* amorphous 49.2Sc$_2$O$_3$–36.1TeO$_2$–14.8Ta$_2$O$_5$ (mol%): ML-r2SCAN+rVV10 (remark: a learned potential made the glass) Young's modulus 99 GPa
* (114) Al1 K1 S4 Sn1 surface (I-4, #82), from the bulk band edges: ML-r2SCAN+rVV10 ionization potential 6.73 eV
* AlGaN$_2$(000-1) contacted by palladium: ML-r²SCAN interfacial energy 0.59 J m⁻²
* amorphous AlTaO4 on InGaAs2: ML-r2SCAN with hybrid band edges (remark: a learned potential made the glass; this method failed a lab check) conduction band offset (AlTaO$_4$ minus InGaAs$_2$) 2.54 eV
* lanthanum scandate/barium titanate on a (001) SrTiO$_3$ substrate: an ML model of a dielectric-dependent hybrid+SOC (remark: this method failed a lab check) valence band discontinuity ΔE$_v$ (positive if higher in LaScO$_3$) -0.20 eV
* ordered CsBr$_{0.25}$Cl$_{0.75}$ (Cmmm, #65), Cl_Br–Br_Cl double antisite, charge: 0: ML-r2SCAN+rVV10 E$_f$ (close antisite pair) -0.14 eV
* amorphous Ti$_{48}$S$_{46}$Se$_6$: ML-r2SCAN+rVV10 (remark: a learned potential made the glass) energy of formation ΔE$_f$ -1.26 eV/atom
* amorphous SiO$_2$/HfO$_2$ stack with an oxide layer whose cations are 50% indium and 50% radium: ML-r²SCAN (remark: a learned potential made the glass; this method failed a lab check; the HfO2 is largely crystalline) V$_t$ shift -0.832 V